- SrSe (100)/LaBr3 (10-11) interface: ML-r2SCAN+rVV10 (remark: this method failed a lab check) ideal work of separation (W_sep) 0.34 J m-2
- ZrSi4Cr5 in P4/m: ML-DFT-r2SCAN estimated energy gap 0.00 eV
- film of largely disordered LuTi on a-Al2O3: ML-DFT-r2SCAN (remark: a learned potential made the glass; this method failed a lab check) effective work function of the metal on the dielectric 3.29 eV
- Mn6Ni16Sn7 in Fm-3m, #225: ML-DFT-r2SCAN (remark: without LO-TO splitting) highest phonon wavenumber at q = 0 (without LO–TO splitting) 283 cm^-1
- AsCuS in Pnma, #62, neutral S-site vacancy, μ_S at the S-rich limit: ML-DFT-r2SCAN formation energy E_f 1.82 eV
- amorphous 67CaO–24TeO2–9TiO2 (mol%): ML-DFT-r2SCAN (remark: a learned potential made the glass) static k value 14.8
- O10Sb2SeSr2 in P2_1, #4: ML-DFT-HSE06 estimated energy gap 3.75 eV
- Au2CuMg3 in Cmmm, #65: ML-DFT-r2SCAN shear modulus G 34.2 GPa
- (10-11)-oriented mercury telluride surface in P3_121, #152: ML-r2SCAN+rVV10 ionization energy 5.24 eV
- (0001)-oriented AlGaS3 surface in R-3, #148: ML-DFT-r2SCAN ionization energy 7.19 eV
- Sr2TiO4 (001) covered by Cu2SnTe3 (010): ML-r2SCAN+rVV10 with HSE06 band edges (remark: this method failed a lab check) electron barrier height 1.45 eV
- YSb–diamond (111) interface: ML-DFT-r2SCAN areal energy density of the interface 3.41 J m-2
- Bi2In5Sb3Se6Te8 in C2, #5: ML-r2SCAN+rVV10 effective hole mass 0.70 m0
- (010)-oriented rhodium vanadate surface in C2/c, #15: ML-DFT-r2SCAN ionization energy 6.79 eV
- Mn(ONa)2 (2L): ML-r2SCAN+rVV10 (remark: this method failed a lab check) work of adhesion (Wad) 0.367 J m-2
- Lu3AlO6 in P-1: ML-DFT-r2SCAN shear modulus G 80 GPa